crystal; space group; case; theory; remark; result
La3Po2SeO3F3; #14; -; ML-r2SCAN meta-GGA; -; effective mass of a hole (m*h) 0.7 m_0
Be3AlAsSe3; #31; -; ML-HSEsol; -; estimated band gap Eg 3.1 eV
Ti5Ge2As8; #166; -; ML-r2SCAN meta-GGA; -; estimated band gap Eg 0.0 eV
non-crystalline Ba0.54B0.31Al0.15O0.91N0.21; -; -; ML-r2SCAN meta-GGA; a learned potential made the glass; low-frequency dielectric constant 13
AuZn(110) (Pm-3m) deposited on PtSe(101) (P4_2/mmc); -; -; ML-r²SCAN+rVV10 with HSE06 band edges; this method failed a lab check; electron barrier height 0.5 eV
UNi2B6; #71; -; ML-r2SCAN meta-GGA; -; unscreened plasma frequency 2.2 eV
Ba8La8O19; Cm; -; ML-HSE06 hybrid DFT; -; εs 28
Sr2V2O7; #12; Bi_{O}, defect formation energy minimized over growth conditions; ML-r²SCAN with HSE06 band edges; further charges may be stable; defect formation energy with EF halfway between the VBM and CBM 2.6 eV
BaNd2MnS5; #140; -; ML-HSE06 hybrid DFT; 4f levels left out; estimated band gap Eg 2.1 eV
crystalline Ta3ScN4 on amorphous HfO2; -; -; ML-r2SCAN meta-GGA; a learned potential made the glass; unrelaxed work of separation 1.6 J m⁻²
Ba2Pd4CuSb3; #115; -; ML-r2SCAN meta-GGA; -; bulk modulus B 79 GPa
SrNd2ZnS5; #140; -; ML-r2SCAN meta-GGA; -; directionally averaged lattice thermal conductivity κl at room temperature for a monoisotopic composition (Peierls–Boltzmann equation, r2SCAN) 1.2 W m⁻¹ K⁻¹
TiHf3V4; P4/mmm; -; ML-r2SCAN meta-GGA; -; bulk modulus B 103 GPa
W; Pm-3n; dilute Bi solute; ML-r2SCAN meta-GGA; -; solution energy referenced to the solute's elemental chemical potential 3.9 eV
LaCoAl; #12; -; ML-r2SCAN meta-GGA; -; unscreened plasma frequency 2.6 eV
MgCdTe2; #122; Gd_{Cd}, defect formation energy minimized over growth conditions; ML-r²SCAN+rVV10 with HSE06 band edges; further charges may be stable; defect formation energy with EF halfway between the VBM and CBM 0.9 eV